| Formula | Method | Remark | Electron barrier [eV] |
|---|---|---|---|
| amorphous Al0.8Ta0.2O1.46N0.16 on monolayer MoS2 | ML-r²SCAN with hybrid band edges | a learned potential made the glass; this method failed a lab check | 1.89 |
| ML WSe₂/amorphous Ru₀.₆Ta₀.₄O₂.₂ interface | ML-r²SCAN with hybrid band edges | a learned potential made the glass; this method failed a lab check | -0.31 |